Neural-network predictions for possibly hypothetical materials (not first-principles results):

ML-r2SCAN+rVV10 run on tetragonal Mg₂NF(001) grown on hexagonal WS₂(0001) finished: interface dipole = -0.43 eV
ML-r2SCAN with spin–orbit coupling run on La₂O₅S₂Ti₂ in I4/mmm finished: SOC-induced spin-splitting parameter α (conduction band) = 0.0000 eV Å
ML-r2SCAN with spin–orbit coupling run on BaCd2P2O8 in R-3m finished: magnitude of the conduction-band spin splitting = 0.0 meV
ML-HSE06 hybrid DFT run on BaOTe in P6₃/mmc, (101̄2) surface plane, from the bulk band edges finished: E_vac − E_CBM = 2.75 eV